This document contains no calculations or measurements, only machine-learned estimates of what each named method would give. Some random noise has been added.

The ML-r2SCAN prediction for the relaxed separation work of rock salt-type VC(001) covered first with H at a dose of 2.6e14 cm^-2 and then with NiAl(110) (remark: not checked against measurements) is about 1.1 J/m².
With the ML-HSE06 functional, the interstitial detachment energy (cost of moving the added interstitial far from the cluster, all species neutral) for the complex formed when a single Cl interstitial joins a vacancy decorated with three Te on adjacent substitutional sites in silicon works out to about 2.9 eV.
Applied to In occupying one Mg site and P occupying one O site side by side in MgO, ML-HSE06 gives the binding energy (separated minus paired, all defects neutral) as 5.2 eV.
If you need the interfacial segregation energy for a single F interstitial at the interface that SiGe(110) forms with Cr (remark: an idealized interface), ML-r2SCAN gives -1.4 eV.
For the F_i defect at an interface site in the In/Ge(001) stack (remark: an idealized interface), we find the ML-r2SCAN interfacial segregation energy (energy at the preferred interface site, taking the semiconductor interior as zero) to be -1.64 eV.
For V(110) on rhombohedral oxyfluoride-type YOF(0001) with 12.1 atoms/nm² of F between them (remark: not checked against measurements), ML-r2SCAN gives the impurity-modified work of separation as about 0.22 J/m2.
In the ML-HSE06 description of Cr at an interstitial site with the Hf_i defect as its nearest neighbour in GaN (remark: all defects neutral), the binding energy is 1.7 eV.
For Na at an interstitial site with an extra Co atom between lattice sites as its nearest neighbour in GaP (F-43m), we find the ML-HSE06 pairing energy (isolated neutral defects minus neutral pair, positive if bound) to be about 0.7 eV.
ML-r2SCAN predicts the relaxed work of separation (cost per unit area of detaching the film, with the impurity on the more favourable face) for the Cu(111)/fluorite-type SrF2(110) interface with 11.7 atoms of Cl per square nanometre (remark: not checked against measurements) to be 0.3 J/m².
As for one In atom in place of a host Si atom at the plane of contact between amorphous Ta0.9Nb0.1O2.5 and Si(001) (remark: an idealized interface; a learned potential made the glass), the interfacial segregation energy (energy at the preferred interface site, taking the semiconductor interior as zero) with ML-r2SCAN comes out at about 0.2 eV.
Our ML-r2SCAN estimate of the segregation energy (negative when the best interface site is more stable than a site inside the semiconductor) for the YS (relaxed from COD 1539528)/Si(111) interface with Se substituting for Si (remark: an idealized interface) is -1.5 eV.
For a system consisting of B substituting for Ge at the PdH (relaxed from COD 1539199)/Ge(110) interface (remark: an idealized interface), the ML-r2SCAN dopant segregation energy (best interface site relative to the semiconductor interior, negative if the interface is preferred) is -0.49 eV.
For reference, the ML-HSE06 total neutral-cluster binding energy for a complex of one vacancy and one As and two Sb on adjoining lattice sites in germanium is about 4.7 eV.
